Approximate values from a learned model for known or invented materials.

Compound	Space group	Case	Theory	Remark	Result
monoclinic vanadium oxytrifluoride	P2_1/c, monoclinic	hydrogen interstitial defect	ML-r2SCAN+rVV10 with HSE06 band edges	further charges may be stable	transition level ε(+/0) measured from the VBM 3.47 eV
CaGe2O5	C2/c	(010) surface, from the bulk band edges	ML-DFT-r2SCAN	-	valence band maximum below the vacuum level 7.78 eV
monoclinic Hg2Zn3F10	C2/m, monoclinic	-	ML-DFT-r2SCAN	-	electron effective mass 0.44 m0
Ti-terminated Ti2SC (0001)–Ir (111) interface	-	-	ML-r2SCAN+rVV10	this method failed a lab check	work of separation W_sep 6.02 J m⁻²
triclinic K2Cu3Ge5O14(1 0 0)	P-1, triclinic	from the bulk band edges	ML-DFT-HSE06	-	valence band maximum below the vacuum level 7.07 eV
Pnma Sr3SiO(100) on Fm-3m BaS(100)	-	-	ML-r2SCAN+rVV10	this method failed a lab check	work of separation W_sep 0.54 J m⁻²
Cd3Hf on amorphous HfO2 with 4.5 O/nm² between them	-	-	ML-DFT-r2SCAN	a learned potential made the glass; this method failed a lab check	effective work function of the metal on the dielectric 3.98 eV
monoclinic HfTa2C3	C2/m, monoclinic	-	ML-DFT-r2SCAN	-	formation energy from the elements -0.86 eV/atom
SmSI (0001) deposited on hexagonal BN (0001)	-	-	ML-r2SCAN+rVV10 with HSE06 band edges	4f levels left out	band offset VBM(film) − VBM(substrate) 0.10 eV
Be2Si2SbAs3	C2	Si vacancy, in the growth that favours it most	ML-r2SCAN with HSE06 band edges	further charges may be stable	formation energy with the Fermi level at midgap 2.14 eV
monolayer TiS3 on CuZn(110)	-	-	ML-r2SCAN+rVV10 with HSE06 band edges	this method failed a lab check	electron Schottky barrier 0.18 eV
KTaO3/LaInO3 on K0.5Na0.5NbO3(001)	-	-	an ML model of a dielectric-dependent hybrid + spin-orbit coupling	this method failed a lab check	band offset VBM(first layer) − VBM(second layer) -0.35 eV
In0.375Ga0.625As0.6875Sb0.3125/In0.4375Al0.5625As heterojunction on a (001) In0.5Al0.5As substrate	-	-	ML-HSE06 + spin-orbit coupling	this method failed a lab check	band offset VBM(first layer) − VBM(second layer) 0.69 eV
Rh host with Mo solute at T = 450 K	-	-	ML-DFT-r2SCAN	-	free energy of solute segregation to grain boundaries -0.17 eV
tetragonal Ba2GdCu3O6	P4/mmm, tetragonal	-	ML-DFT-HSE06	-	estimated VBM–CBM gap 2.24 eV
hexagonal YZn5(10-11)	P6/mmm, hexagonal	-	ML-DFT-r2SCAN	-	WF 4.26 eV